{"compound": "tetragonal SrCu₂O₂ (101)/cubic SrF₂ (110) heterointerface", "method": "ML-r²SCAN+rVV10 with HSE06 band edges", "valence-band edge of SrCu₂O₂ above that of SrF₂ [eV]": 4.79}
{"compound": "cubic ZnGa₂O₄ (111)/SnSe (010) (Cmcm) heterointerface", "method": "ML-r²SCAN+rVV10 with HSE06 band edges", "valence-band edge of ZnGa₂O₄ above that of SnSe [eV]": -2.91}
{"compound": "α-B₆O (0001)/hexagonal MoSe₂ (0001) heterointerface", "method": "ML-r²SCAN+rVV10 with HSE06 band edges", "valence-band edge of B₆O above that of MoSe₂ [eV]": -2.09}
{"compound": "cubic PbS (100)/cubic Y₂Ti₂O₇ (110) heterointerface", "method": "ML-r²SCAN+rVV10 with HSE06 band edges", "valence-band edge of PbS above that of Y₂Ti₂O₇ [eV]": 2.99}
{"compound": "tetragonal Sr₃Ti₂O₇ (001)/tetragonal BaSrTi₂O₆ (100) [perovskite (110)] heterointerface", "method": "ML-r²SCAN+rVV10 with HSE06 band edges", "valence-band edge of Sr₃Ti₂O₇ above that of BaSrTi₂O₆ [eV]": 0.64}
{"compound": "rhombohedral Bi₂Se₃ (0001)/orthorhombic InPO₄ (011) heterointerface", "method": "ML-r²SCAN+rVV10 with HSE06 band edges", "valence-band edge of Bi₂Se₃ above that of InPO₄ [eV]": 2.40}
{"compound": "cubic antiperovskite Ca₃PN (110)/tetragonal La₂O₂Te (101) heterointerface", "method": "ML-r²SCAN+rVV10 with HSE06 band edges", "valence-band edge of Ca₃PN above that of La₂O₂Te [eV]": 1.22}
{"compound": "tetragonal SmSF (001)/corundum-type Cr₂O₃ (0001) heterointerface", "method": "ML-r²SCAN+rVV10 with HSE06 band edges", "remark": "4f levels left out", "valence-band edge of SmSF above that of Cr₂O₃ [eV]": 0.06}
{"compound": "tetragonal AgInS₂ (110)/tetragonal BaTiO₃ (110) heterointerface", "method": "ML-r²SCAN+rVV10 with HSE06 band edges", "valence-band edge of AgInS₂ above that of BaTiO₃ [eV]": 1.91}
{"compound": "tetragonal SnO (001)/cubic BeS (111)B heterointerface", "method": "ML-r²SCAN+rVV10 with HSE06 band edges", "valence-band edge of SnO above that of BeS [eV]": 1.25}
{"compound": "R-3c AlF3(0001) on Pnma Sr3SiO(100)", "method": "ML-r²SCAN+rVV10 with HSE06 band edges", "valence-band edge of AlF₃ above that of Sr₃SiO [eV]": -7.25}
{"compound": "hexagonal BaAgSb (112̄0)/α-BaCu₂Se₂ (001) heterointerface", "method": "ML-r²SCAN+rVV10 with HSE06 band edges", "valence-band edge of BaAgSb above that of BaCu₂Se₂ [eV]": 0.80}
{"compound": "orthorhombic GeSe (100)/orthorhombic P₂O₅ (100) heterointerface", "method": "ML-r²SCAN+rVV10 with HSE06 band edges", "valence-band edge of GeSe above that of P₂O₅ [eV]": 5.93}
{"compound": "cubic AgCl (110)/TeGe (110) (F4̄3m) heterointerface", "method": "ML-r²SCAN+rVV10 with HSE06 band edges", "valence-band edge of AgCl above that of TeGe [eV]": -1.63}
{"compound": "trigonal Se (101̄0)/orthorhombic YCuS₂ (001) heterointerface", "method": "ML-r²SCAN+rVV10 with HSE06 band edges", "valence-band edge of Se above that of YCuS₂ [eV]": 0.44}
{"compound": "orthorhombic SrZrO₃ (001)/cubic PbTe (100) heterointerface", "method": "ML-r²SCAN+rVV10 with HSE06 band edges", "valence-band edge of SrZrO₃ above that of PbTe [eV]": -3.00}
{"compound": "tetragonal GeO₂ (100)/rutile-type CoF₂ (100) heterointerface", "method": "ML-r²SCAN+rVV10 with HSE06 band edges", "valence-band edge of GeO₂ above that of CoF₂ [eV]": -0.78}
{"compound": "M'-type GdTaO₄ (001)/tetragonal CuInSe₂ (103) heterointerface", "method": "ML-r²SCAN+rVV10 with HSE06 band edges", "remark": "4f levels left out", "valence-band edge of GdTaO₄ above that of CuInSe₂ [eV]": -3.31}
{"compound": "R-3 ZnSnF6(01-12) on P-31m SrSb2O6(10-11)", "method": "ML-r²SCAN+rVV10 with HSE06 band edges", "valence-band edge of ZnSnF₆ above that of SrSb₂O₆ [eV]": -1.72}
{"compound": "Fm-3m Na2S(111) on P-1 Bi4O7(010)", "method": "ML-r²SCAN+rVV10 with HSE06 band edges", "valence-band edge of Na₂S above that of Bi₄O₇ [eV]": 0.23}
{"compound": "cubic ZrO₂ (110)/tetragonal CuGaSe₂ (103) heterointerface, lattice match 2", "method": "ML-r²SCAN+rVV10 with HSE06 band edges", "valence-band edge of ZrO₂ above that of CuGaSe₂ [eV]": -2.96}
{"compound": "t-HfO₂ (001)/tetragonal CuGaS₂ (101) heterointerface", "method": "ML-r²SCAN+rVV10 with HSE06 band edges", "valence-band edge of HfO₂ above that of CuGaS₂ [eV]": -3.39}
{"compound": "rhombohedral NaErS₂ (0001)/hexagonal MoSe₂ (0001) heterointerface", "method": "ML-r²SCAN+rVV10 with HSE06 band edges", "remark": "4f levels left out", "valence-band edge of NaErS₂ above that of MoSe₂ [eV]": 0.76}
{"compound": "chalcopyrite-type CuPN₂ (110)/cubic ZnSe (100) heterointerface", "method": "ML-r²SCAN+rVV10 with HSE06 band edges", "valence-band edge of CuPN₂ above that of ZnSe [eV]": -0.03}